Estimates, from a fitted model

ML-estimated thermal conductivity [W/(m K)]:
Tl2Cr2S7 is 1.20
NaGaS2 is 3.50
orthorhombic Ga2SiO5 (No. 58) is 4.89
AgYSeO is 1.73
Ba0.08Sr0.92SnO3 is 3.61
orthorhombic NaPrSi0.08Ge0.92O4 (No. 62) is 2.13
hexagonal V0.7239Nb0.0381B2 (No. 191) is 55
MnInOs2 is 14.1